Approximate values from a learned model for possibly hypothetical materials (not first-principles results)

Calculations on Se on Ba's site in Ba4TeSe3 (P-43m) (in the growth that favours it most) with ML-r2SCAN+rVV10 with HSE06 band edges (remark: further charges may be stable) yield a formation energy with the Fermi level at midgap of 2.1 eV.

With ML-r2SCAN meta-GGA, we obtain for the (110) face of V4I3 (I-43d, cubic) an E_vac − EF of 3.9 eV.

Calculations on amorphous Al70Zr20Hf7Si3 oxide with ML-r2SCAN with HSE06's shift (remark: a learned potential made the glass; this method failed a lab check) yield an estimated Tauc gap of 5.6 eV.

With ML-r2SCAN+rVV10, we obtain for SnBa4P4 (P42/nmc, tetragonal) a hole effective mass mp* of 1.0 mₑ.

Calculations on amorphous Y-Zr-Bi-O (cation ratio Y:Zr:Bi = 58:22:20) with ML-r2SCAN+rVV10 (remark: a learned potential made the glass) yield a mass density of 6.0 g/cc.

Calculations on Ag2ZnSnTeSe3 (P1) with ML-r2SCAN+rVV10 yield a formation enthalpy of -0.3 eV atom⁻¹.

Calculations on V on Bi's site in AgBi2Se3Cl (P21/m) with ML-r2SCAN+rVV10 with HSE06 band edges (remark: further charges may be stable) yield an ε(0/1-) − Ev of 0.7 eV.

Calculations on RuCoLaCaO6 (P21, monoclinic) with ML-r2SCAN+U yield an estimated Eg of 1.1 eV.